# Machine-learning estimates for real and hypothetical materials (not first-principles results)

When Ag2SrZn6 in No. 123 is calculated with ML-r²SCAN, the interband ε2 (5 eV) is 2.51.
When amorphous Si26.9La14.5O24.6N34 is calculated with ML-r2SCAN+rVV10 (remark: a learned potential made the glass), the mean coordination of the cations is 5.02.
When Fe2H2MgO10V2 in No. 2 is calculated with ML-r2SCAN+U, the highest phonon frequency is 3597 cm-1.
When Au2Mg2Y in No. 139 is calculated with ML-r²SCAN, the reflectance (450 nm) is 58.5 %.
We ran ML-r²SCAN on CaF6Ru in No. 5 (300 K) and found that its median free path (heat carriers) is 7.5 nm.
When Ba2C2O6Pb in No. 166 is calculated with ML-r²SCAN, the mean phonon frequency is 432 cm-1.
We ran ML-r²SCAN on CuF6Tc in No. 140 and found that its electron density of states mass is 4.9 m_e.
We ran ML-r²SCAN on IrO9Sr4Te in No. 12 and found that its net magnetic moment is 0.001 μB/atom.
We ran ML-r²SCAN on CoPd5 in No. 123 and found that its elastic constant (C33) is 241 GPa.
When Br2Se2Sn3 in No. 12 is calculated with ML-r2SCAN+rVV10 and r2SCAN, the hole polaron binding is 24.0 meV.
When Ba2Cu2ErGaS7 in No. 46 is calculated with ML-r²SCAN, the mean sound speed is 2.59 km/s.
We ran ML-r²SCAN on Co6CuY12 in No. 204 and found that its log moment slope with log volume is 3.69.
We ran ML-r2SCAN+U on gallium niobate in No. 109 and found that its gap slope with pressure is 4 meV/GPa.
We ran ML-r²SCAN on NNb2Ti in No. 194 and found that its interband ε2 (5 eV) is 10.8.
When CrHf2Ni3Ru in No. 10 is calculated with ML-r²SCAN, the cohesive energy is 5.60 eV/atom.
When FeGe4OSn in No. 63 is calculated with ML-r²SCAN, the spin polarisation of current is 16 %.